ML-r2SCAN+rVV10 with HSE06 band edges gives orthorhombic Y3Ge5(010)/ilmenite-type CaSnO3(0001) (remark: this method failed a lab check) a Φ_Bp of 4.8 eV.

ML-r2SCAN gives CuO8 (space group P2_1/c, #14) a wavelength of the reflectance dip of 574 nm.

ML-r2SCAN predicts that Hf9NiPt4 (space group P6_3/mmc, #194) has a localised surface plasmon Q factor (−ε_1/ε_2) for 633 nm light of 0.0.

ML-r2SCAN predicts that CaBe2Sb2 (space group P-3m1) has a phonon contribution to the Helmholtz free energy (T = 600 K) of -124 meV atom⁻¹.

ML-r2SCAN gives Al2FeIr2NiTa2 (space group P-4m2, #115) a reflectivity (550 nm) of 45 %.

ML-r2SCAN+U predicts that Mg2Na3O6Sb (space group P1, #1) has a hole DOS mass m_dh of 12 m_e.

ML-r2SCAN gives NiPt3Sb4Y2 (space group P-4m2, #115) a largest principal value of ω_p of 3.9 eV.

ML-r2SCAN shifted to the HSE06 gap gives CoF5Rb2 (space group P4/mmm, #123) a V_d of 45.

ML-r2SCAN gives Li28Nb3O24Ta (space group P2_12_12, #18) a maximum phonon wavenumber of 824 cm-1.

ML-r2SCAN gives AgAlK3MgO6Se3Y3 (space group P1, #1) a predicted E_gap with SO coupling of 2.7 eV.

ML-r2SCAN predicts that AlMn5 (space group C2/m, #12) has a mass density of 5.9 g/cm³.

ML-r2SCAN gives In2Ni (space group Fm-3m, #225) a bulk modulus B of 93 GPa.

ML-r2SCAN gives MgSc2Sn3 (space group P-4m2, #115) an electrical resistivity times electron mean free path (ρ·λ) for transport along the best axis of 15 ×10⁻¹⁶ Ω m².

ML-r2SCAN+rVV10 gives P6/mmm YCo5(0001) on R-3c AlF3(11-20), fit 2 an interface dipole barrier of -2.0 eV.

ML-r2SCAN predicts that LaSn2Y3 (space group Pm-3m, #221) has an imaginary part of the interband dielectric function at 0.5 eV of 35.

ML-r2SCAN+rVV10 gives AlPo2Rb (space group I4/mcm, #140) a predicted E_gap with SO coupling of 1.0 eV.